| formula | space group | system | theory | remark | result |
|---|---|---|---|---|---|
| orthorhombic K₃Be₄Zn₂Ag₃As₆Se₁₈ | I222, #23 | - | ML-HSEsol | without LO-TO splitting | maximum zone-center phonon frequency (no LO-TO splitting) 546 cm⁻¹ |
| tetragonal Ba₄Hf₄InCu₃ intermetallic | P4/nmm, #129 | - | ML-r2SCAN meta-GGA | - | estimated VBM–CBM gap 0.00 eV |
| amorphous Sr70As30 oxynitride with 7% N | - | - | an ML model of a learned potential | - | density 4.31 g/cc |
| RbLiIn2Ru6As6 | Fmm2 | - | ML-r2SCAN+rVV10 | - | bulk modulus K 62 GPa |
| tetragonal Zn₂GeSiP₄ | I4̄, #82 | O_P defect | ML-r2SCAN with HSE06 band edges | further charges may be stable | trap level E_t − E_v (+/0) 0.85 eV |
| SrHBr(001)/FeAs₂(101) interface | - | - | ML-r2SCAN+rVV10 with HSE06 band edges | - | valence band step from FeAs₂ to SrHBr -1.94 eV |
| orthorhombic strontium thorium antimonide SrTh₃Sb₄(0 1 0) | Pmmm, #47 | - | ML-r2SCAN meta-GGA | - | meta-GGA (r2SCAN) adsorption energy for *F -2.39 eV |
| Ge9H13Cl3P2O | P-1 | - | ML-r2SCAN+rVV10 | - | conduction-band effective mass 1.30 m₀ |
| orthorhombic strontium rhodium tantalum oxide Sr₄RhTaO₈ | Cmmm, #65 | Si_Ta defect | ML-HSE06 hybrid DFT | further charges may be stable | trap level E_t − E_v (+/0) 0.37 eV |
| monoclinic LiCaV₃MoO₁₂ | C2/m, #12 | - | ML-r2SCANh | - | ΔE_f -2.58 eV atom⁻¹ |
| orthorhombic titanium germanide TiGe(1 0 0) | Pnma, #62 | - | ML-BEEF-vdW, on RPBE's structures | - | E_ads(H) from BEEF-vdW -0.06 eV |
| Tl4Zr3Se8 | R-3m | - | ML-DFT (PBEsol) | - | bulk modulus K 39.8 GPa |
| KHF2 | I4/mcm | O on F's site, in the growth that favours it most | ML-r2SCAN with HSE06 band edges | further charges may be stable | E_form (E_F at midgap) 1.86 eV |
| Rh₃Zn on top of a-HfO₂, interfacial oxygen 4.5 nm⁻² | - | - | ML-r2SCAN meta-GGA | a learned potential made the glass | unrelaxed work of separation 2.40 J m-2 |
| rhombohedral BaCo₂GeO₆ | R3̄c, #167 | - | ML-r2SCAN+U | without LO-TO splitting | maximum zone-center phonon frequency (no LO-TO splitting) 726 cm⁻¹ |
| Co₂Si deposited on Si(100), with segregated Zr | - | - | ML-r2SCAN meta-GGA | - | interface energy per unit area 0.33 J m-2 |
| AgNbO₃/CaZrO₃ heterostructure, (001) orientation, at the in-plane lattice constant of Na₀.₅Ag₀.₅SbO₃ | - | - | an ML model of a dielectric-dependent hybrid+SOC | this method failed a lab check | valence band step from CaZrO₃ to AgNbO₃ 1.28 eV |
| SrTa6Ge2Ir | Cmcm | - | ML-r2SCAN meta-GGA | - | bulk modulus K 128 GPa |
| tetragonal Nb₂Sn intermetallic | I4/mcm, #140 | - | ML-r2SCAN meta-GGA | - | shear modulus μ 66 GPa |
| Im-3m V(100) on C2/m CuAl(11-2) | - | - | ML-r2SCAN+rVV10 | this method failed a lab check | ideal work of separation 3.92 J m-2 |
| amorphous Si58Se31Te11 | - | - | ML-r2SCAN+D3 | a learned potential made the glass | estimated electronic band gap ignoring tail states 1.63 eV |
| monoclinic LaHfSbO₅(1 1 1̄) | P2₁/c, #14 | - | ML-r2SCAN+rVV10 | - | VBM depth below vacuum 5.70 eV |
| hexagonal indium zirconium nitride InZr₃N₂(0001) | P6₃/mmc, #194 | - | ML-RPBE | - | RPBE-calculated hydrogen adsorption energy ΔE_H* -1.26 eV |
| MoP(101̄0)/Nb₂Se(100) | - | - | ML-r2SCAN+rVV10 | this method failed a lab check | ideal work of separation 2.08 J m-2 |
| SrSn₀.₂₅Hf₀.₇₅O₃/SrGe₀.₇₅Zr₀.₂₅O₃ heterostructure, (001) orientation, at the in-plane lattice constant of KNbO₃ | - | - | an ML model of a dielectric-dependent hybrid+SOC | this method failed a lab check | valence band step from SrZr₀.₂₅Ge₀.₇₅O₃ to SrHf₀.₇₅Sn₀.₂₅O₃ -0.61 eV |
| I-43m Li3NbO4(110) on R-3m La2GeI2(0001) | - | - | ML-r2SCAN+rVV10 | this method failed a lab check | ideal work of separation 0.23 J m-2 |
| YAgGe2Mo2Ir2O14 | P21/c | - | ML-r2SCAN meta-GGA | - | estimated VBM–CBM gap 0.62 eV |
| monoclinic AgSrP₂O₇ | C2, #5 | - | ML-r2SCAN and HSE06 | - | static dielectric constant κ 9.4 |
| monoclinic Sr₂RuSO₆ | C2/m, #12 | - | ML-r2SCAN meta-GGA | - | static dielectric constant κ 16.7 |
| PdTe homobilayer | - | - | ML-r2SCAN+rVV10 | this method failed a lab check | W_sep 0.761 J m-2 |
| a-Mo₄₉Cu₁₆Si₃₅ | - | - | ML-r2SCAN meta-GGA | a learned potential made the glass | formation energy per atom (E_form) -0.05 eV atom⁻¹ |
| ScGe on diamond(001) | - | - | ML-r2SCAN with HSE06 band edges | this method failed a lab check | electron injection barrier 4.04 eV |